Within ML-r2SCAN meta-GGA, SrIr$_4$Sb$_{12}$ in Im$\bar{3}$, no. 204 is found to have a plasma frequency ω$_p$ of 2.13 eV. TlC3ON3 in C2/c was studied in ML-r2SCAN meta-GGA, where its hole effective mass m$_h$* equals 3.17 mₑ. non-crystalline Si$_{0.21}$Te$_{0.53}$Se$_{0.26}$ was studied in ML-r2SCAN+D3 (remark: a learned potential made the glass), where its energy of formation equals -0.06 eV per atom. Within ML-HSE06 hybrid DFT, Ag$_2$Ge$_3$Br$_8$ in C2/m, no. 12 is found to have an estimated energy band gap of 2.90 eV. cubic NbO (110)/pyrite-type PtAs$_2$ (100) was studied in ML-r2SCAN+rVV10 with HSE06 band edges (remark: this method failed a lab check), where its n-SBH equals 0.27 eV. Y3Co on amorphous HfO2 was studied in ML-r2SCAN meta-GGA (remark: a learned potential made the glass), where its W$_{sep}$ (unrelaxed) equals 3.59 J/m2. The (120) surface of Na2CdBSe3Br in Pmn21 was studied in ML-r2SCAN meta-GGA, where its VBM depth below vacuum equals 5.30 eV. Within ML-GGA-PBEsol, CaIn$_3$N$_4$ in P$\bar{4}$3m, no. 215 is found to have an E$_f$ of -0.09 eV per atom. Within ML-r2SCAN+rVV10, Y$_5$Ru$_2$Bi in I4/mcm, no. 140 is found to have an estimated energy band gap of 0.00 eV. Zn migration by the vacancy mechanism in ZnSiO3 in R3c (charge: 1, path: the easiest) was studied in ML-r2SCAN on a learned potential's paths, where its migration barrier equals 1.12 eV. CuZnVO$_4$ in I$\bar{4}$, no. 82 was studied in ML-HSE06 hybrid DFT, where its ion-clamped dielectric constant equals 4.65. Within ML-r2SCAN meta-GGA, LaP3 in Pm-3m is found to have a bulk modulus of 82 GPa. Within ML-GGA-PBEsol, a neutral vanadium vacancy defect (Va$_{\mathrm{V}}$) in V$_3$Si in Cmcm, no. 63 (V-rich) is found to have an energy of formation of 2.65 eV. Within ML-r2SCAN meta-GGA, non-crystalline Sr$_{0.91}$Na$_{0.09}$O$_{0.955}$ (remark: a learned potential made the glass) is found to have a DC dielectric constant of 13.4. amorphous Cu46Sc46Si8 oxide was studied in ML-r2SCAN+rVV10 (remark: a learned potential made the glass), where its formation energy E$_f$ equals -2.73 eV per atom. tetragonal Sn (110) on a cubic Cu$_3$VS$_4$ (110) substrate, lattice match 2 was studied in ML-r2SCAN+rVV10 (remark: this method failed a lab check), where its ideal work of separation equals 0.84 J/m2. non-crystalline Si–C–N (49 at.% Si, 29 at.% C and 22 at.% N, ρ = 2.505 g/cm³) was studied in ML-r2SCAN meta-GGA (remark: a learned potential made the glass), where its DC dielectric constant equals 10.8. Mg$_2$CO$_4$ in Pnma, no. 62 was studied in ML-r2SCAN, quasi-harmonic to first order, where its mean linear thermal expansion coefficient at 300 K from r2SCAN equals 11.5 ppm/°C. In0.125Al0.625Ga0.25N/In0.0625Al0.6875Ga0.25N on Mg0.375Zn0.625O(10−10) was studied in ML-HSE06 with spin–orbit coupling (remark: this method failed a lab check), where its conduction band step from In$_{0.125}$Al$_{0.625}$Ga$_{0.25}$N to In$_{0.0625}$Al$_{0.6875}$Ga$_{0.25}$N equals 0.24 eV. the junction between Si$_{0.4375}$Ge$_{0.5625}$ and Si$_{0.53125}$Ge$_{0.46875}$ grown on Si(001) was studied in ML-HSE06 with spin–orbit coupling (remark: this method failed a lab check), where its conduction band step from Si$_{0.4375}$Ge$_{0.5625}$ to Si$_{0.53125}$Ge$_{0.46875}$ equals -0.04 eV. Within ML-r2SCAN+rVV10 with HSE06 band edges, half-Heusler LiAlGe (110) with a cubic LiBr (100) overlayer is found to have a valence band step from LiAlGe to LiBr of -3.95 eV. amorphous Zr0.9Ta0.1O2.05 on Ge was studied in ML-r2SCAN with hybrid band edges (remark: a learned potential made the glass; this method failed a lab check), where its conduction band offset (CBO, barrier for electrons) equals 2.06 eV. Within ML-r2SCANh, Ca3MgSi4B3As8P3 in P-1 (remark: without LO-TO splitting) is found to have a highest optical phonon frequency at Γ of 709 cm⁻¹. Within ML-r2SCAN meta-GGA, Pd3Tc on amorphous ZrO2 (remark: a learned potential made the glass; this method failed a lab check) is found to have a metal gate effective work function of 4.63 eV.